crystal & symmetry & system & functional & remark & result \\
\hline
Mn1 Mo7 O32 Os1 Sr7 & P1, no. 1 & - & ML-r²SCAN+U+rVV10 & - & incompressibility 72 GPa \\
RuTe$_2$(110)/Cu$_3$TaS$_4$(110) heterostructure & - & - & ML-r²SCAN+rVV10 with HSE06 band edges & - & valence band offset of RuTe$_2$ with respect to Cu$_3$TaS$_4$ 0.19 eV \\
Pt12 Sn3 W1 & P4/mmm, no. 123 & - & ML-r2SCAN & - & formation energy from the elements -0.32 eV/atom \\
Ca1 Sn1 & Cmcm, no. 63 & - & ML-PBEsol & - & shear elastic modulus 25.2 GPa \\
Cu(001) in contact with scheelite-structured BaWO$_4$(101) & - & - & ML-r²SCAN+rVV10 & this method failed a lab check & interfacial cleavage energy 0.53 J m-2 \\
Sr3Zr3ZnAu2F26 & P21/c & (011) surface, from the bulk band edges & ML-r2SCAN & - & ionisation energy 9.05 eV \\
RbKPb2F6 & Amm2 & - & ML-HSE06 & - & predicted E$_g$ 4.80 eV \\
GaN(0001)–YAu interface & - & - & ML-r²SCAN with HSE06 band edges & this method failed a lab check & Schottky barrier height for electrons 1.12 eV \\
Al1 Se3 V1 & R-3, no. 148 & - & ML-r²SCAN+U, with HSE06's ε∞ & - & static k value 18.5 \\
F6 Ge1 Ru1(2-1-16) surface & R-3, no. 148 & - & ML-r2SCAN & - & ionisation energy 6.68 eV \\
AlSb/CdTe on GaSb(110) & - & - & ML-HSE06+SOC & this method failed a lab check & conduction band offset of CdTe with respect to AlSb -0.47 eV \\
Ba1 Cd2 Sb2(013) surface & Pnma, no. 62 & - & ML-r2SCAN & - & *CO adsorption energy ΔE from r2SCAN -0.34 eV \\
Ba2 O6 Se1 Sr1 & R-3, no. 148 & nitrogen on the oxygen site, at the allowed chemical potentials that minimize its formation energy & ML-r²SCAN with HSE06 band edges & further charges may be stable & ΔH$_f$ (E$_F$ = E$_{VBM}$ + E$_g$/2) 4.10 eV \\
Al1 H6 Li1 Mg1 & P6$_3$, no. 173 & - & ML-r2SCAN & - & formation energy from the elements -0.25 eV/atom \\
Bi1 Cu1 Lu1 P1 S6 & P-1, no. 2 & - & ML-r2SCAN & - & direction-averaged phonon thermal conductivity of the isotopically pure crystal at 300 K from the Boltzmann transport equation with r2SCAN 0.98 W/(m·K) \\
a-Si$_{0.52}$La$_{0.48}$O$_{1.58}$N$_{0.12}$ & - & - & ML-r²SCAN+rVV10 & a learned potential made the glass & modulus of elasticity 80 GPa \\